ML-hybrid DFT (HSE06) predicts that O on Se's site in CuInGeSe4 (space group I-4) (remark: further charges may be stable) has a charge-state transition level (0/-) referenced to the VBM of 1.72 eV.